Rough figures, taken from calculations and perturbed at random

o-HfO2 (space group Pca21), complex of silicon on the hafnium site and an oxygen atom at an interstitial site; approximate HSE06; binding energy (positive if they attract) (between neutral defects): 0.97 eV
monoclinic ZrO2 (space group P21/c), missing O atom beside Sc substituting for Zr; approximate HSE06; complex binding energy, Sc_Zr(-1) + v_O(+1) → Sc_Zr–v_O(0): 0.16 eV
4H-SiC, C at an interstitial site paired with one O atom in an interstitial position at nearest-neighbour distance; approximate HSE06; E(+2/+1) − E_VBM: 0.69 eV
β-Si3N4, complex of a missing nitrogen atom and a hydrogen atom at an interstitial site; approximate HSE06 (remark: the host may rearrange around v_N–H_i(0)); E_B (neutral): 3.44 eV
theta-Al2O3, F on O's site next to Hf on Al's site; approximate HSE06; pair binding energy for a Fermi level at the conduction band's bottom: 1.82 eV
β-Ga2O3, nearest-neighbor pair of substitutional Zr on the Ga sublattice and Ca replacing a Ga atom; approximate HSE06; binding energy for Ca_Ga(0) + Zr_Ga(+1) → Ca_Ga–Zr_Ga(+1): 0.48 eV
wurtzite GaN, P on N's site next to interstitial N; approximate HSE06; thermodynamic 0/-1 level above the valence band: 2.18 eV